# Estimates from a network trained on simulations for possibly hypothetical materials (not first-principles results)

Crystal; Symmetry; Theory; Index of refraction along c at a wavelength of 589 nm
CsTl2F7; Cmmm; ML-r²SCAN shifted to the HSE06 gap; 1.63
C21H21OSb; R3, No. 146; ML-r²SCAN+rVV10 shifted to the HSE06 gap; 1.83